Rough figures, taken from calculations and perturbed at random.

We report the approximate HSE06 with spin–orbit coupling shift of the electron barrier for substitutional aluminum on silicon site 1 of the film, surrounded by 2 Ge and 2 Si atoms, in sample 11 of an amorphous Ti₀.₅₀(Si,Ge)0.50 contact to Si₀.₅Ge₀.₅ as about 0.1 eV.
When Zn in place of Ga or In at the interface of In0.25Ga0.75N on GaN(0001) (2.85×10¹⁴ per cm²) is treated with approximate hybrid DFT (HSE06), the segregation energy (from the interior of In0.25Ga0.75N) is about 0.01 eV.
Result for Al_Zn–Cl_O in zinc oxide (ZnO), approximate DFT (r2SCAN) level, lowest energy found relative to the nearest pair (charge +2, 3.79 Å apart): -0.48 eV.
For the transition level below conduction band (+1/0) of F on O's site next to a vacancy of Ge in α-quartz GeO2 (P3121) (remark: F_O–v_Ge(+1) can rearrange into a lower defect; F_O–v_Ge can rearrange into a lower defect), approximate hybrid DFT (HSE06) yields 2.8 eV.
